Formula, Space group, Case, Functional, Remark, Result
tetragonal IrLi₃O₃, P4₂/mnm, "Pt_Li defect, in the growth that favours it most", ML-r2SCAN with HSE06 band edges, further charges may be stable, formation energy with the Fermi level at midgap 2.49 eV
monoclinic KRb₂BP₂, C2/c, "Kᵢ defect, in the growth that favours it most", ML-r2SCAN+rVV10 with HSE06 band edges, further charges may be stable, formation energy with the Fermi level at midgap 0.67 eV
tetragonal SnBaCu₂Te₄, I4̄2m, "v_Sn defect, in the growth that favours it most", ML-r2SCAN+rVV10 with HSE06 band edges, further charges may be stable, formation energy with the Fermi level at midgap 1.93 eV
tetragonal ZnHgMg₂Se₄, I4̄2m, "Ni_Mg defect, in the growth that favours it most", ML-r2SCAN+rVV10 with HSE06 band edges, further charges may be stable, formation energy with the Fermi level at midgap 0.57 eV
BeO, P42/mnm, "F on O's site, in the growth that favours it most", ML-r2SCAN with HSE06 band edges, further charges may be stable, formation energy with the Fermi level at midgap 0.56 eV
orthorhombic PbReBa₄Se₆S, Cmc2₁, "K_Ba defect, in the growth that favours it most", ML-r2SCAN+rVV10 with HSE06 band edges, further charges may be stable, formation energy with the Fermi level at midgap -0.09 eV
α-trilithium borate, -, "Si_B defect, in the growth that favours it most", ML-r2SCAN with HSE06 band edges, further charges may be stable, formation energy with the Fermi level at midgap 1.49 eV
monoclinic BaB₂S₄, Cc, "N_S defect, in the growth that favours it most", ML-r2SCAN with HSE06 band edges, further charges may be stable, formation energy with the Fermi level at midgap 1.96 eV
monoclinic Zr₂SrF₁₀, C2/c, "v_F defect, in the growth that favours it most", ML-r2SCAN with HSE06 band edges, further charges may be stable, formation energy with the Fermi level at midgap -1.89 eV
rhombohedral AlFeO₃, R3c, "v_O defect, in the growth that favours it most", ML-r2SCAN with HSE06 band edges, further charges may be stable, formation energy with the Fermi level at midgap 1.57 eV
triclinic HfNa₂Si₂O₇, P1̄, "Tb_Na defect, in the growth that favours it most", ML-r2SCAN with HSE06 band edges, further charges may be stable, formation energy with the Fermi level at midgap -0.46 eV
monoclinic Cu₃POSe₃, Cm, Si_P defect, "an ML model of the study of a defect (r2SCAN, against HSE06's band edges)", further charges may be stable, defect formation energy at mid-gap under the most favorable growth conditions 2.97 eV